# Approximate values from a learned model for real and hypothetical materials (not calculations)

ordered Cs0.5K0.5EuAs [P4mm] by ML-r2SCAN+rVV10 → estimated minimum direct band gap 0.20 eV
InBaCsH6 [F-43m] by ML-HSE06 hybrid DFT → estimated minimum direct band gap 3.30 eV
NaSm2SbS6 [R3] by ML-r2SCAN meta-GGA (remark: 4f levels left out) → estimated minimum direct band gap 1.40 eV
V4Zr9Se4S19 [P3] by ML-HSE06+D3 → estimated minimum direct band gap 1.06 eV
W4VS10 [Pm] by ML-HSE06 hybrid DFT → estimated minimum direct band gap 1.01 eV
Mg7H11BrN2OSe [C2] by ML-r2SCAN+rVV10 → estimated minimum direct band gap 3.73 eV
AlLaCaGeO6 [R3] by ML-r2SCANh → estimated minimum direct band gap 5.72 eV
TlCuTc2O8 [C2/m] by ML-rev-vdW-DF2 → estimated minimum direct band gap 0.50 eV
MgSe [P63/mmc] by ML-r2SCAN+rVV10 → estimated minimum direct band gap 2.99 eV
PdSeO3 [Pnma] by ML-r2SCAN meta-GGA → estimated minimum direct band gap 1.34 eV
AlO3H3 [R-3] by ML-HSE06 hybrid DFT → estimated minimum direct band gap 7.90 eV
Na2CaZnBi2Mo2O12 [P-1] by ML-HSE06 hybrid DFT → estimated minimum direct band gap 4.25 eV